Crystal & Functional & Remark & Ideal work of separation [J m⁻²] \\
\hline
bilayer ZrBr3 & ML-r2SCAN+rVV10 & this method failed a lab check & 0.207 \\
bilayer ScOBr & ML-r2SCAN+rVV10 & this method failed a lab check & 0.213 \\